Machine-learning estimates, not calculations

Cmc2$_{1}$ HfGeTe$_{4}$(010) with a R-3m RbSmO$_{2}$(10-14) overlayer by ML-r²SCAN+rVV10 => work of separation 0.45 J/m²
Fm-3m ZrC(100) with a Fm-3m Ir$_{2}$P(111) overlayer by ML-r²SCAN+rVV10 => work of separation 3.41 J/m²
Fm-3m NiO(100) on P3221 SiO2(10-10) by ML-r²SCAN+rVV10 => work of separation 1.66 J/m²
Im-3m Mo(110) on R-3m KTbS2(0001) by ML-r²SCAN+rVV10 (remark: this method failed a lab check: work of separation) => work of separation 0.38 J/m²